Estimates for ideal, clean interfaces

Calculations on cubic GeTe(100) covered by FeRh(100) with surrogate r2SCAN+rVV10 (remark: this method failed a lab check: work of separation) yield a work of separation of 2.35 J/m².